Formula	Theory	Unrelaxed work of separation [J/m²]
1L-Bi<sub>2</sub>Se<sub>3</sub> on a Ca<sub>2</sub>N electrode	ML-r2SCAN+rVV10	2.79
monolayer PtS2 on MoSi2(110)	ML-r2SCAN+rVV10	1.28
1L-GeSe on a Pd(100) electrode	ML-r2SCAN+rVV10	2.93
1L-MoSe<sub>2</sub> on a TaSe<sub>2</sub> electrode	ML-r2SCAN+rVV10	0.32
1L-HfS<sub>2</sub> on a RhTe<sub>2</sub> electrode	ML-r2SCAN+rVV10	0.26
1L-α-In<sub>2</sub>Se<sub>3</sub> (tetrahedral In down) on a Cu(100) electrode	ML-r2SCAN+rVV10	0.85
1L-ZrSe<sub>2</sub> on a PdBi<sub>2</sub> electrode	ML-r2SCAN+rVV10	0.46
1L-WSi<sub>2</sub>N<sub>4</sub> on a Ru(10-11) electrode	ML-r2SCAN+rVV10	0.61
1L-InSe on a TiC(100) electrode	ML-r2SCAN+rVV10	0.36
1L-HfSe<sub>2</sub> on a Ru(0001) electrode	ML-r2SCAN+rVV10	1.37
1L-SnSe on an Ir(111) electrode	ML-r2SCAN+rVV10	1.81
1L-PtS<sub>2</sub> on a TaC(100) electrode	ML-r2SCAN+rVV10	1.27